Q: What does ML-r2SCAN meta-GGA give for the neutral point defect V_Pd in MgPd4Al3 [P4/mmm] (Pd-rich chemical potentials)?
A: The defect formation enthalpy ΔH_f is 1.7 eV.